{"compound": "BaCdSnF6", "space_group": "P3", "method": "ML-DFT (r2SCAN)", "ionic permittivity": 26.7}
{"compound": "B2AsP", "space_group": "R3m", "method": "ML-DFT (r2SCAN)", "ionic permittivity": 0.113}